# Predictions of a model fitted to DFT for known or invented materials (not first-principles results)

Compound, Symmetry, Functional, Result
LaPtCuGa₂, "I4̄m2, tetragonal", ML-r²SCAN, highest plasma frequency 5.4 eV
Sr₂Pd₂Al, "Immm, orthorhombic", ML-r²SCAN, least unscreened plasma energy over polarisations 2.4 eV